Estimated by a model fitted to DFT

compound, case, theory, Eb for (vanadium_Si-vanadium_Si) (q = -1) formed from vanadium_Si (q = -1) + vanadium_Si (q = 0) (positive if bound) [eV]
4H-silicon carbide, vanadium-on-Si substitution adjacent to a vanadium-on-Si substitution, surrogate HSE06 hybrid DFT, 0.41